ML estimates for real and hypothetical materials.

With ML-r²SCAN+rVV10, we obtain for monoclinic LiInGaI3(100) surface (space group P21/m) (from the bulk band edges) an ionization potential (IP) of 5.20 eV.

With ML-r²SCAN, we obtain for a film of crystalline Al3Y on a-Al2O3 (remark: a learned potential made the glass) an unrelaxed W_sep of 1.96 J/m2.

Calculations on orthorhombic K2SO2 (space group Immm) with ML-r²SCAN+rVV10 (remark: without LO-TO splitting) yield a highest-frequency Γ mode without LO–TO splitting of 853 1/cm.

Calculations on the AlGaAs2 (001)–Zr3Cu4Si2 interface with ML-r²SCAN with HSE06 band edges (remark: this method failed a lab check) yield an electron injection barrier of 0.81 eV.

With ML-r²SCAN with HSE06 band edges, we obtain for a bismuth-for-oxygen substitution in orthorhombic Mg3ZnO4 (space group Pmmm) (in the growth regime where the defect forms most readily) (remark: further charges may be stable) a defect formation energy with EF halfway between the VBM and CBM of 7.10 eV.

Calculations on Nd2Mn4Ga3PdRu4 (space group I4/mmm) with ML-GGA-PBEsol yield a formation energy from the elements of -0.21 eV atom⁻¹.

Calculations on tetragonal MnIrO4(100) surface (space group I41md) with ML-r²SCAN yield an electron work function of 6.39 eV.

Calculations on Cl on Se's site in Sc2GeSe4 (space group Fd-3m) with ML-r²SCAN+rVV10 with HSE06 band edges (remark: further charges may be stable) yield a (0/-1) defect level above the top of the valence band of 1.21 eV.

Calculations on monoclinic SrF4 (space group P21/m) with ML-r²SCAN yield a high-frequency dielectric constant ε∞ of 3.19.

Calculations on triclinic Ag6As6P4S7O21 (space group P-1) with ML-r²SCAN yield an effective mass (holes) of 6.2 mₑ.

Calculations on AgVB2O6 (space group Cmc21) with ML-r²SCAN+U and HSE06 yield a static k value of 8.7.

Calculations on cubic Al3GaSb4(100) surface (space group P-43m) with ML-r²SCAN yield an adsorption energy of NH3 calculated with the r²SCAN functional of -1.14 eV.

Calculations on amorphous Ta81Si19 oxynitride with 48% N with ML-r²SCAN+rVV10 (remark: a learned potential made the glass) yield a formation energy of -2.11 eV atom⁻¹.

With ML-r²SCAN, we obtain for a solid solution of arsenic in platinum at a temperature of 450 K a Gibbs free energy of grain boundary segregation of -0.76 eV.

Calculations on an InGaAs (In content 93.75%)/In0.1875Al0.8125As0.75Sb0.25 heterostructure on a (001) In0.3125Ga0.6875Sb substrate with ML-HSE06+SOC (remark: this method failed a lab check) yield a valence band offset Ev(In0.9375Ga0.0625As) − Ev(In0.1875Al0.8125As0.75Sb0.25) of 0.00 eV.

With ML-r²SCAN+rVV10 with HSE06 band edges, we obtain for a film of CsO (010) on rhombohedral Al2O3 (0001), fit 2 a valence band offset Ev(CsO) − Ev(Al2O3) of 3.06 eV.

With ML-r²SCAN, we obtain for tetragonal HfZrO4 (space group I41md) (calculated at 300 K) an isotopically pure lattice thermal conductivity of 11.2 W m⁻¹ K⁻¹.

Calculations on crystalline RuTc on amorphous ZrO2 with 7 O/nm² between them with ML-r²SCAN (remark: a learned potential made the glass) yield an unrelaxed W_sep of 2.04 J/m2.

With ML-r²SCAN+U, we obtain for chalconatronite (Na2Cu(CO3)2·3H2O) an electron effective mass of 28 mₑ.

Calculations on trigonal ThMn(PO4)2 (space group P-3m1) with ML-r²SCAN+U yield an effective mass (holes) of 4.0 mₑ.

Calculations on a solid solution of phosphorus in platinum at a temperature of 550 K with ML-r²SCAN yield a Gibbs free energy of grain boundary segregation of -1.45 eV.

Calculations on the β-Ga2O3 (100)–ErPt3 interface with ML-r²SCAN yield a specific interfacial energy of -0.20 J/m2.

Calculations on NiAl(110) on IrO2(110) (rutile structure) with ML-r²SCAN+rVV10 (remark: this method failed a lab check) yield a W_sep of 2.91 J/m2.

Calculations on tetragonal LaAl4(103) surface (space group I4/mmm) with ML-r²SCAN+rVV10 yield an electron work function of 4.00 eV.

With ML-HSE, we obtain for orthorhombic RbF (space group Cmcm) an estimated energy band gap of 7.76 eV.

With ML-r²SCAN, we obtain for amorphous SiO2/HfO2 with an oxide layer of 50% Ba and 50% V, at 3.6×10¹⁴ cations/cm² (remark: a learned potential made the glass; this method failed a lab check; the HfO2 is largely crystalline) a shift in threshold voltage of -0.775 V.

Calculations on monoclinic In3Ga2Bi4 (space group C2/m) with ML-r²SCAN+rVV10 yield a plasma energy ħω_p of 5.17 eV.

With ML-r²SCAN, we obtain for tetragonal Cr2Cu8P (space group P4/mmm) a plasma energy ħω_p of 3.35 eV.

With ML-r²SCAN, we obtain for Cu5O2(SeO3)2Cl2 (space group P21/c) an electron effective mass of 8.2 mₑ.

Calculations on the Co (0001)/SrF2 (110) (fluorite type) interface with ML-r²SCAN+rVV10 (remark: this method failed a lab check) yield a W_sep of 0.50 J/m2.

Calculations on the (210) surface of ThRh (space group Pm-3m) with ML-r²SCAN+rVV10 yield an E_surf of 1.45 J/m2.

Calculations on Ta–Y–Si–O glass (11.9 at.% Ta, 10.6 at.% Y, 10.6 at.% Si and 66.9 at.% O) with ML-r²SCAN (remark: a learned potential made the glass) yield an estimated bandgap energy with band tails included of 4.02 eV.